These calculated values have been blurred a little, so none is exact

| formula | symmetry | system | functional | remark | result |
|---|---|---|---|---|---|
| monoclinic zirconia | - | native O interstitial adjacent to a native O interstitial (O_i–O_i) | approximate HSE06 | - | (2+/1+) CTL below the CBM 4.06 eV |
| ordered Hf0.5Zr0.5O2 | No. 7 | Ta atom occupying a Hf lattice site adjacent to a La atom occupying a Zr lattice site (Ta_Hf–La_Zr), ordered alloy phase | approximate HSE06 | the host may rearrange around La_Zr–Ta_Hf(+2) | (2+/1+) CTL below the CBM 5.53 eV |
| wurtzite aluminum nitride | - | H interstitial defect adjacent to an Al-site vacancy (H_i–V_Al) | approximate HSE06 | - | (1-/2-) CTL below the CBM 3.23 eV |
| diamond cubic silicon | - | N at a substitutional site adjacent to Al at a substitutional site (N_Si–Al_Si) | approximate HSE06 | at or just beyond a band edge in HSE06 | (1-/2-) CTL below the CBM -0.15 eV |
| monoclinic hafnium oxide | - | Zr atom occupying a Hf lattice site adjacent to a La atom occupying a Hf lattice site (Zr_Hf–La_Hf) | approximate HSE06 | - | (0/1-) CTL below the CBM 4.62 eV |